Surrogate-model predictions

A complex of a Ba_Hf substitution and an extra, interstitial N atom in monoclinic HfO2 was studied in ML-estimated HSE06, where its binding energy of the -1 complex equals 1.45 eV.